Machine-learning estimates, not calculations

Q: What does estimated r2SCAN+rVV10 give for Cmcm Nb₂B₃(010) grown on C2/c YNbO₄(22-1) (remark: this method failed a lab check: work of separation)?
A: The work of separation is 2 J/m².

Task: estimate the estimated r2SCAN+rVV10 result for a Mg(0001) coating on AlF₃(10−10) (remark: this method failed a lab check: a work of adhesion's change between two substrates).
Answer: work of separation 0.67 J/m²

Q: What does estimated r2SCAN+rVV10 give for P6/mmm ThIr₅(11-21) grown on I4/mmm In(101)?
A: The work of separation is 2.98 J/m².

Q: What does estimated r2SCAN+rVV10 give for F-43m BeSe(111)A on P42/mmc PtS(100)?
A: The work of separation is 1.45 J/m².

Q: What does estimated r2SCAN+rVV10 give for P-6m2 LiPd(0001) grown on F-43m ZnSe(110) (remark: this method failed a lab check: work of separation)?
A: The work of separation is 1.21 J/m².

Task: estimate the estimated r2SCAN+rVV10 result for P63/mcm Ti5Si3(10-10) on I41md NbP(103).
Answer: work of separation 3.88 J/m²

Task: estimate the estimated r2SCAN+rVV10 result for Fm-3m TiN(100) grown on P-3m1 La₂O₂S(0001) (remark: this method failed a lab check: work of separation).
Answer: work of separation 0.88 J/m²

Q: What does estimated r2SCAN+rVV10 give for a Pb(001) coating on NaCl(001) (remark: this method failed a lab check: a work of adhesion's change between two substrates)?
A: The work of separation is 0.23 J/m².

Q: What does estimated r2SCAN+rVV10 give for P3₁21 GeO₂(10-10) grown on Fm-3m Rb₂Se(111)?
A: The work of separation is 0.9 J/m².

Q: What does estimated r2SCAN+rVV10 give for P4₂/mnm IrO₂(110) grown on R-3m CaCN₂(01-12) (remark: this method failed a lab check: work of separation)?
A: The work of separation is 1.4 J/m².

Q: What does estimated r2SCAN+rVV10 give for Pm-3m TmIn₃(110) grown on Pm-3m YMg(100)?
A: The work of separation is 2.31 J/m².

Q: What does estimated r2SCAN+rVV10 give for P6₂22 NbGe₂(0001) grown on P4/mmm TaRu(110)?
A: The work of separation is 4.23 J/m².

Task: estimate the estimated r2SCAN+rVV10 result for Pnma PbBr2(100) on Imm2 SrSi6N8(100).
Answer: work of separation 1.28 J/m²

Q: What does estimated r2SCAN+rVV10 give for I4/mcm V₅Si₃(110) grown on P6₃/mmc Ru(0001)?
A: The work of separation is 5.68 J/m².

Q: What does estimated r2SCAN+rVV10 give for Fm-3m NbC(100) grown on R-3m NaHoS₂(10-11) (remark: this method failed a lab check: work of separation)?
A: The work of separation is 0.6 J/m².

Task: estimate the estimated r2SCAN+rVV10 result for Pm-3m KHgF₃(100) grown on Pm-3m BaSnO₃(100).
Answer: work of separation 1.78 J/m²